formula & space group & case & method & remark & result \\
\hline
CdAl4As4Se & R3m & In on Cd's site, in the growth that favours it most & ML-r2SCAN with HSE06 band edges & further charges may be stable & defect formation energy E^f for a mid-gap Fermi level 0.15 eV \\
VPd2 on diamond(001) & - & - & ML-r2SCAN with HSE06 band edges & this method failed a lab check & Ec − EF at the interface 4.02 eV \\
Si4Se3 & #59 & (100) surface plane & an ML model of the study of adsorption in HSE06 (starting from r2SCAN's structures) & - & hybrid-DFT (HSE06) adsorption energy for *H -0.16 eV \\
MgPd2P2 & #139 & (112) surface plane & ML-DFT (r2SCAN) & - & WF 4.74 eV \\
In(101) bonded to anti-anatase-structured Mo2N(100) & - & - & ML-r2SCAN+rVV10 & this method failed a lab check & separation work 2.11 J/m2 \\
Mn2SnSiO6 & #142 & - & ML-r2SCAN+U, averaged at 300 K & - & average hole effective mass 8.3 m0 \\
bilayer SiTeCl & - & - & ML-r2SCAN+rVV10 & this method failed a lab check & work of adhesion (Wad) 0.192 J/m2 \\
CdFeAsTe & I212121 & As vacancy & ML-r2SCAN+rVV10 with HSE06 band edges & further charges may be stable & (0/-) level relative to the valence band maximum 0.70 eV \\
Be3SiO4 & P1 & Si and Be on each other's sites, charge: 0 & ML-DFT (r2SCAN) & - & formation energy of a close antisite pair 1.92 eV \\
La2CoGaO6 & #148 & - & ML-r2SCAN+U & - & predicted VBM–CBM gap 2.44 eV \\
amorphous Hf74Sr16Y10 oxide & - & - & ML-r2SCAN with HSE06's shift & a learned potential made the glass; this method failed a lab check & predicted optical band gap Eg from the Tauc plot 5.53 eV \\
GaAs0.3125Sb0.6875/In0.75Al0.25P on InAs0.1875P0.8125(001) & - & - & ML-HSE06 with spin–orbit coupling & this method failed a lab check & conduction band offset (second layer relative to the first layer) 0.08 eV \\
Mg6AlInPd4 & #12 & - & ML-OFR2 & - & enthalpy of formation -0.52 eV atom⁻¹ \\
Ba6AsP2N9 & #64 & - & ML-DFT (r2SCAN) & - & effective mass of a hole (m*h) 1.36 m0 \\
interface of KSb0.5Nb0.5O3 with Ag0.5K0.5NbO3, coherently strained to (001)-oriented KTaO3 & - & - & an ML model of a dielectric-dependent hybrid with spin–orbit coupling & this method failed a lab check & valence band offset (first layer relative to the second layer) -0.70 eV \\
Ba2ScInSe5 & #36 & (100) surface plane, from the bulk band edges & ML-hybrid DFT (HSE06) & - & IP 5.22 eV \\
Be2OS & P3m1 & - & ML-hybrid DFT (HSE06) & - & optical dielectric constant 4.05 \\
YIn2GaS6 & #4 & - & ML-hybrid DFT (HSE06) & - & predicted VBM–CBM gap 2.91 eV \\
ScInS3 & #12 & - & ML-DFT (r2SCAN) & - & optical dielectric constant 6.83 \\
Ni(111) on SnO(001) (litharge structure) & - & - & ML-r2SCAN+rVV10 with HSE06 band edges & - & Ec − EF at the interface -0.21 eV \\
HfZrO4 & #4 & Hf and Zr on each other's sites, charge: 0 & ML-DFT (r2SCAN) & - & formation energy of a close antisite pair 0.04 eV \\
Ga-B-Cr metallic glass (35 at.% B and 2 at.% Cr, balance Ga) & - & - & ML-DFT (r2SCAN) & a learned potential made the glass & per-atom formation energy 0.19 eV atom⁻¹ \\
β-Al1.5In0.5O3/β-Al0.75In0.25GaO3 on β-Al0.75In0.25GaO3(−201) & - & - & an ML model of a dielectric-dependent hybrid with spin–orbit coupling & this method failed a lab check & valence band offset (first layer relative to the second layer) -0.10 eV \\
Rb2AgCl3 & #62 & - & ML-r2SCAN+rVV10 & - & effective mass of a hole (m*h) 6.5 m0 \\